{"formula": "a-La0.52Si0.48ON0.49", "xc": "ML-r2SCAN", "remark": "a learned potential made the glass", "formation energy [eV atom⁻¹]": -2.7}
{"formula": "a-Ge24Si17Se32S27 (at.%)", "xc": "ML-r²SCAN+D3", "remark": "a learned potential made the glass", "formation energy [eV atom⁻¹]": -0.3}
{"formula": "amorphous Sb26Si29Se45", "xc": "ML-r²SCAN+D3", "remark": "a learned potential made the glass", "formation energy [eV atom⁻¹]": -0.2}
{"formula": "a-S80As20", "xc": "ML-r²SCAN+D3", "remark": "a learned potential made the glass", "formation energy [eV atom⁻¹]": 0.0}
{"formula": "a-La2O3–Ta2O5–SiO2 (44.3 mol% La2O3, 19.7 mol% Ta2O5, 36.1 mol% SiO2)", "xc": "ML-r2SCAN", "remark": "a learned potential made the glass", "formation energy [eV atom⁻¹]": -3.4}
{"formula": "amorphous Y40Ta31Al29 oxide", "xc": "ML-r2SCAN", "remark": "a learned potential made the glass", "formation energy [eV atom⁻¹]": -3.3}
{"formula": "a-Si0.68La0.32O1.34N0.33", "xc": "ML-r2SCAN", "remark": "a learned potential made the glass", "formation energy [eV atom⁻¹]": -2.8}
{"formula": "amorphous Se oxynitride with 35% N", "xc": "ML-r2SCAN", "remark": "a learned potential made the glass", "formation energy [eV atom⁻¹]": -1.0}
{"formula": "amorphous Si43Sr32Mg25 oxynitride with 21% N", "xc": "ML-r2SCAN", "remark": "a learned potential made the glass", "formation energy [eV atom⁻¹]": -2.7}
{"formula": "amorphous Si93Mg7 oxide", "xc": "ML-r2SCAN", "remark": "a learned potential made the glass", "formation energy [eV atom⁻¹]": -2.9}
{"formula": "a-Ge21Sb22Te57 (at.%)", "xc": "ML-r²SCAN+D3", "remark": "a learned potential made the glass", "formation energy [eV atom⁻¹]": 0.0}
{"formula": "a-As50S50", "xc": "ML-r²SCAN+D3", "remark": "a learned potential made the glass", "formation energy [eV atom⁻¹]": 0.0}